Sc3N (space group Cmme) by ML-r²SCAN → lowest plasmon 13 eV